1. InAs0.3125P0.6875/In0.8125Al0.1875As0.6875P0.3125 on InP(001): ML-HSE06 with spin–orbit coupling (remark: this method failed a lab check) valence band step from In0.8125Al0.1875As0.6875P0.3125 to InAs0.3125P0.6875 -0.1 eV
2. CdZn4Se5 (space group I-4m2), In on Cd's site, in the growth that favours it most: ML-r2SCAN with HSE06 band edges (remark: further charges may be stable) defect formation energy at mid-gap -0.2 eV
3. cubic Sn12Au4Sr(100) surface (space group Im-3): ML-r2SCAN WF 4.2 eV
4. monoclinic AlBiSr3O6 (space group P21/c): ML-r2SCAN K0 90 GPa
5. interface of AgTaxNb1−xO3 (x = 0.75) with NaNbO3 (substrate: KTaO3(001)): an ML model of a dielectric-dependent hybrid with spin–orbit coupling (remark: this method failed a lab check) conduction band step from AgTa0.75Nb0.25O3 to NaNbO3 -0.3 eV
6. Ta6Mo5Sb (space group P3): ML-r2SCAN predicted VBM–CBM gap 0.0 eV
7. crystalline W3MoC4 gate on a-HfO2, with 4.5 O/nm² at the interface: ML-r2SCAN (remark: a learned potential made the glass) work of separation W_sep without relaxation 3.5 J m⁻²
8. interface of In0.4375Ga0.5625As0.1875P0.8125 with AlAs1−xPx (x = 0.6875) (substrate: GaAs(001)): ML-HSE06 with spin–orbit coupling (remark: this method failed a lab check) conduction band step from In0.4375Ga0.5625As0.1875P0.8125 to AlAs0.3125P0.6875 -0.3 eV
9. Li5InS4 (space group P21/m), Li migration by the vacancy mechanism, charge: 1, path: the easiest: ML-r2SCAN on a learned potential's paths migration energy ΔEm 0.4 eV
10. BaTa2O6 (space group C2/c): ML-r2SCAN isotopically pure average lattice thermal conductivity at 300 K (r2SCAN, BTE) 4 W/(m·K)
11. amorphous Sb32Al26Te32Se10: ML-r2SCAN (remark: a learned potential made the glass) ε(0) 22
12. hexagonal VSrO3F (space group P-62c): ML-r2SCAN+rVV10 predicted VBM–CBM gap 3.4 eV
13. monoclinic Li5GeP3(110) surface (space group C2/c): ML-r2SCAN O adsorption energy (r2SCAN) -0.3 eV
14. monoclinic Co3Ga8In16Nd6 (space group Pm): ML-r2SCAN plasma frequency 2.3 eV
15. triclinic Rb2Ni(H2Sc2O7)2·2H2O(001) surface (space group P-1), from the bulk band edges: ML-HSE06 IP 5.8 eV
16. Al host with In solute at T = 900 K: ML-r2SCAN GB segregation free energy -0.5 eV
17. DyIn3Ga8Sb12 (space group Cc): ML-r2SCAN+rVV10 isotopically pure average lattice thermal conductivity at 300 K (r2SCAN, BTE) 5 W/(m·K)
18. triclinic Hf5Ca12GeO24 (space group P-1): ML-r2SCAN hole mass 6 m0
19. monoclinic SnTi3Sc4O14 (space group P21/m): ML-G0W0 with spin-orbit coupling predicted VBM–CBM gap 4.6 eV
20. monoclinic MnFe2Co2Si2Ni (space group Cm): ML-r2SCAN shear elastic modulus 102 GPa
21. hexagonal MoP2 (space group P6222), pair of Mo_P and P_Mo antisite defects, charge: 0: ML-r2SCAN formation energy of a pair of neighbouring anti-site defects 5.1 eV
22. amorphous Te44Ag39S9Ge8: ML-r2SCAN with HSE06's shift (remark: a learned potential made the glass; this method failed a lab check) predicted Tauc-plot optical bandgap 0.6 eV
23. rhombohedral Zn3SnCa2 (space group R-3m): ML-r2SCAN plasma frequency 5.1 eV
24. LaPdPtIn (space group Cmmm): ML-r2SCAN K0 101 GPa